Estimated by a model fitted to DFT

When a ZnO(10-10)/tetragonal BaTiO3(100) stack is calculated with ML-estimated r²SCAN+rVV10, the separation work is 1.53 J/m^2.
When P63/mmc AlTi4N3(0001) on P6/mmm SrPd5(10-10) is calculated with ML-estimated r²SCAN+rVV10, the separation work is 5 J/m^2.
We ran ML-estimated r²SCAN+rVV10 on P63/mcm Hf5Si3(10-10) on P4/nmm SnO(001) (remark: this method failed a lab check: work of separation) and found that its separation work is 1.5 J/m^2.
When a ScAs(100)/Cu2CdGeTe4(001) stack is calculated with ML-estimated r²SCAN+rVV10 (remark: this method failed a lab check: work of separation), the separation work is 0.67 J/m^2.
We ran ML-estimated r²SCAN+rVV10 on I4/mmm In(101) on P6/mmm YbSi2(11-20) and found that its separation work is 1.09 J/m^2.
When a CdGeAs2(100)/ZrOS(100) stack is calculated with ML-estimated r²SCAN+rVV10, the separation work is 1.8 J/m^2.
When a ZrPtGe(001)/Nd2O2Se(0001) stack is calculated with ML-estimated r²SCAN+rVV10 (remark: this method failed a lab check: work of separation), the separation work is 1.73 J/m^2.
When a ScPt3(110)/GdScO3(001) stack is calculated with ML-estimated r²SCAN+rVV10 (remark: this method failed a lab check: work of separation), the separation work is 2.34 J/m^2.
When a TiSi(001)/CaMg2N2(10-11) stack is calculated with ML-estimated r²SCAN+rVV10 (remark: this method failed a lab check: work of separation), the separation work is 1.87 J/m^2.
We ran ML-estimated r²SCAN+rVV10 on a PrH2(110)/BaZrN2(001) stack (remark: this method failed a lab check: work of separation) and found that its separation work is 0.76 J/m^2.
When a Pd2Ge(11-21)/BaNiO3(10-10) stack is calculated with ML-estimated r²SCAN+rVV10 (remark: this method failed a lab check: work of separation), the separation work is 1.17 J/m^2.
When P4/nmm SrHCl(001) on I-42m Cu2CdGeSe4(001) is calculated with ML-estimated r²SCAN+rVV10, the separation work is 0.4 J/m^2.
When the interface between Pb(111) and CaWO4(112) (scheelite structure) is calculated with ML-estimated r²SCAN+rVV10 (remark: this method failed a lab check: a work of adhesion's change between two substrates), the ideal work of separation (W_sep) is 0.4 J/m^2.
We ran ML-estimated r²SCAN+rVV10 on Fm-3m CaF2(111) on R-3m KLaO2(0001) and found that its separation work is 0.26 J/m^2.
We ran ML-estimated r²SCAN+rVV10 on a LiZn(111)/tetragonal PbTiO3(100) stack (remark: this method failed a lab check: work of separation) and found that its separation work is 1.61 J/m^2.
When a Ba2SnO4(001)/RuAl2(001) stack is calculated with ML-estimated r²SCAN+rVV10, the separation work is 0.88 J/m^2.
When the interface between Cd(0001) and LaAlO3(10−10) (rhombohedral perovskite structure) is calculated with ML-estimated r²SCAN+rVV10 (remark: this method failed a lab check: a work of adhesion's change between two substrates), the ideal work of separation (W_sep) is 0.51 J/m^2.
We ran ML-estimated r²SCAN+rVV10 on a Ta(100)/Hf(10-10) stack and found that its separation work is 4.26 J/m^2.
We ran ML-estimated r²SCAN+rVV10 on a CsCuO(100)/K2PdCl4(001) stack and found that its separation work is 0.52 J/m^2.
We ran ML-estimated r²SCAN+rVV10 on P63/mmc Lu(10-11) on P-31m Ta2N(10-10) and found that its separation work is 3.95 J/m^2.
When a Ti3AlN(110)/Cu3TaSe4(110) stack is calculated with ML-estimated r²SCAN+rVV10 (remark: this method failed a lab check: work of separation), the separation work is 2.62 J/m^2.
We ran ML-estimated r²SCAN+rVV10 on a Nb5N6(0001)/HfTe2(0001) stack and found that its separation work is 1.5 J/m^2.
When a NiSb2(101)/Ag3Sn(001) stack is calculated with ML-estimated r²SCAN+rVV10, the separation work is 1.25 J/m^2.
We ran ML-estimated r²SCAN+rVV10 on a body-centered cubic W(110)/PdSb2(110) stack and found that its separation work is 3.48 J/m^2.
We ran ML-estimated r²SCAN+rVV10 on P-4m2 Ga2AsP(100) [zincblende (110)] on P4/nmm LaCuOS(001) and found that its separation work is 1.01 J/m^2.
We ran ML-estimated r²SCAN+rVV10 on the interface between Pt3Sn(111) and Al-terminated Ti3AlC2(0001) (312 MAX structure) (remark: this method has passed no lab check, and failed one on pairs that react) and found that its ideal work of separation (W_sep) is 3.75 J/m^2.
When R-3m As(0001) on I4/mmm Rb2CaH4(001) is calculated with ML-estimated r²SCAN+rVV10 (remark: this method failed a lab check: work of separation), the separation work is 0.25 J/m^2.
We ran ML-estimated r²SCAN+rVV10 on a MgAu(110)/Ga2Se3(010) stack (remark: this method failed a lab check: work of separation) and found that its separation work is 1.01 J/m^2.
We ran ML-estimated r²SCAN+rVV10 on an YB4(110)/Cu(100) stack and found that its separation work is 3.21 J/m^2.
When a Co2B(110)/AlF3(01-12) stack is calculated with ML-estimated r²SCAN+rVV10 (remark: this method failed a lab check: work of separation), the separation work is 0.77 J/m^2.
When a ZrTe(10-10)/LaSeF(10-14) stack is calculated with ML-estimated r²SCAN+rVV10 (remark: this method failed a lab check: work of separation), the separation work is 0.38 J/m^2.
When the interface between CoAl(110) and Y2SiO5(−111) (X2 oxyorthosilicate structure) is calculated with ML-estimated r²SCAN+rVV10 (remark: this method failed a lab check: a work of adhesion's change between two substrates), the ideal work of separation (W_sep) is 1.12 J/m^2.